Approximate values: calculated results with some random noise added.

Approximate r²SCAN predicts the interface segregation energy with respect to a bulk-like site in InP for B in place of Ga or In at the interface of In0.5Ga0.5As on InP(001) (1.43×10¹⁴ per cm²) to be -0.09 eV.
Method: approximate r²SCAN; property: interface segregation energy with respect to a bulk-like site in In0.5Ga0.5As; structure: the Be-for-Ga or Be-for-In substitution at the heterointerface of In0.5Ga0.5As on (001)-oriented InP (1.43×10¹⁴ per cm²); value: about 0.02 eV.
What does approximate HSE give for the migration energy for two-dimensional diffusion in the (0 0 1) plane of migration of the Si interstitial in rhombohedral yttrium oxyfluoride (R-3m, #166, q=0) (remark: In r2SCAN a form with the displaced host atom further from the guest, or the host further rearranged, lies up to 0.4 eV below the lowest compact form; In r2SCAN the search met a form with two or more host atoms on other elements' sites, 1.7 eV under the path's top)? 0.89 eV.
For C_Si-Hf_Si in beta-silicon nitride, we find the approximate PBE0 binding energy Eb for (C_Si-Hf_Si)⁻² from C_Si⁻² + Hf_Si⁰ (positive = bound) to be about 1.79 eV.
For W-vacancy-assisted migration of W-site Mn in tungsten, we find the approximate r²SCAN Eb (solute–vacancy, positive = attractive) to be 0.12 eV.
The segregation energy at the most favourable site obtained with approximate r²SCAN for Au solute in hcp Co at 650 K is -0.4 eV.
Going by approximate r²SCAN, the three-dimensional diffusion barrier (upper limit) for migration of the Cr interstitial in orthorhombic yttrium fluoride (Pnma, #62, q=+3, unpaired electrons: 3) (remark: The lowest form's or the saddle's largest moves, in the smaller cell and then in HSE06, add up to over 0.8 Å, so HSE06's value is less sure) should be 3.3 eV.
Our approximate r²SCAN estimate of the ΔE relative to the closest pair (lowest found, q = 0, d = 4.54 Å) for Mg on Ga's site next to O on N's site in wurtzite GaN (P63mc) is 0.51 eV.
For a system consisting of P in place of Ge or Si at the interface of Si0.5Ge0.5 on Ge(001) (1.55×10¹⁴ per cm²) (remark: the alloy is an ordered stand-in), the approximate HSE interface segregation energy with respect to a bulk-like site in Si0.5Ge0.5 is about 0.1 eV.
When SiO2(001) [P4_12_12] deposited on Ca2V2O7(100) is treated with approximate r²SCAN+rVV10 with HSE06 band edges, the valence band lineup (SiO2 measured from Ca2V2O7) is about -0.36 eV.
